Surrogate-model predictions

compound; functional; remark; work of separation [J/m²]
fcc Rh(110)/tetragonal Zr5Te4(110) interface; ML-predicted r2SCAN+rVV10; -; 2.85
cubic MgAg(100)/zircon-type ZrSiO4(110) interface; ML-predicted r2SCAN+rVV10; this method failed a lab check: work of separation; 1.1
hexagonal La(0001)/CrB-type TaB(111) interface; ML-predicted r2SCAN+rVV10; -; 3.02
Pnma Ni2Si(001) on P63/mmc Be(0001); ML-predicted r2SCAN+rVV10; -; 3.28
tetragonal CrO2(110)/trigonal CaCd2P2(10-11) interface; ML-predicted r2SCAN+rVV10; this method failed a lab check: work of separation; 1.07
tetragonal Sn(100)/cubic SrTl(111) interface; ML-predicted r2SCAN+rVV10; -; 1.29
rhombohedral Bi4Se3(0001)/trigonal BaMg2P2(0001) interface; ML-predicted r2SCAN+rVV10; this method failed a lab check: work of separation; 0.68
trigonal Ti2O(0001)/tetragonal Nb3Si(110) interface; ML-predicted r2SCAN+rVV10; -; 4.61